{"formula": "film of Pm-3m PdCu3 (100) on Fm-3m lithium antimonide (100)", "xc": "ML-r2SCAN+rVV10 with HSE06 band edges", "remark": "this method failed a lab check", "barrier height ΦBn [eV]": 0.7}
{"formula": "film of P6/mmm magnesium diboride (10-11) on P63mc indium nitride (0001)A", "xc": "ML-r2SCAN+rVV10 with HSE06 band edges", "remark": "this method failed a lab check", "barrier height ΦBn [eV]": -0.7}
{"formula": "Fm-3m HfN(100) on P42/mnm Bi2MgO6(100)", "xc": "ML-r2SCAN+rVV10 with HSE06 band edges", "remark": "this method failed a lab check", "barrier height ΦBn [eV]": -0.9}
{"formula": "Fd-3m PrPt2(100) on Cmc21 Y3GaO6(110)", "xc": "ML-r2SCAN+rVV10 with HSE06 band edges", "remark": "this method failed a lab check; 4f levels left out", "barrier height ΦBn [eV]": 1.7}
{"formula": "film of Fm-3m cobalt disilicide (110) on R-3m boron suboxide (0001)", "xc": "ML-r2SCAN+rVV10 with HSE06 band edges", "remark": "this method failed a lab check", "barrier height ΦBn [eV]": 0.3}
{"formula": "Pm-3m FeNi3(111) on Fd-3m C(110)", "xc": "ML-r2SCAN+rVV10 with HSE06 band edges", "remark": "this method failed a lab check", "barrier height ΦBn [eV]": 4.3}
{"formula": "film of Im-3m tantalum (100) on I41/a barium tungstate (001)", "xc": "ML-r2SCAN+rVV10 with HSE06 band edges", "remark": "this method failed a lab check", "barrier height ΦBn [eV]": 1.2}
{"formula": "film of Pnma iridium monosilicide (101) on Pnma strontium carbonate (101)", "xc": "ML-r2SCAN+rVV10 with HSE06 band edges", "remark": "this method failed a lab check", "barrier height ΦBn [eV]": 2.8}